Rough figures, taken from calculations and perturbed at random.

Checked the approximate r²SCAN ΔEm for 3D migration for Al migration by the interstitial mechanism in ZnSe (F-43m, zinc-blende, charge +3) (remark: In r2SCAN a form with the displaced host atom further from the guest, or the host further rearranged, lies up to 0.2 eV below the lowest compact form) and got 1.57 eV.
Q: What is the approximate dielectric-dependent hybrid + SOC VBM of the first layer relative to the second layer for PbHf0.5Ti0.5O3/CaZr0.75Hf0.25O3 on PbHf0.5Ti0.5O3(001)? A: about 1.38 eV.
Evaluating the CBM of the film relative to the substrate for F-43m ZrCoBi (110) deposited on Fm-3m K2O (110) with approximate r²SCAN+rVV10 with HSE06 band edges gives 0.8 eV.
Question: For the O interstitial at the interface between the Ge layer and the underlying Si0.25Ge0.75(001) (1.59×10¹⁴ atoms/cm²) (remark: the alloy is an ordered stand-in), what is the energy change on moving from the main interface site to an interstitial site in the interior of Si0.25Ge0.75 in approximate HSE06? Answer: 0.0 eV.
